Values estimated by a neural network for materials that may not exist (not first-principles results).

As₂KPd₄ (space group R3̄m) by ML-r2SCAN -> product of resistivity and mean free path 16.5 ×10⁻¹⁶ Ω m²
Mn4Ni15In (space group P4/mmm) by ML-r2SCAN -> product of resistivity and mean free path 12.3 ×10⁻¹⁶ Ω m²
Al₁₂Zn₉Zr₇ (space group Cmmm) by ML-r2SCAN -> product of resistivity and mean free path 27.7 ×10⁻¹⁶ Ω m²
Ca₂In₁₂Ir (space group P4/mmm) by ML-r2SCAN -> product of resistivity and mean free path 18.2 ×10⁻¹⁶ Ω m²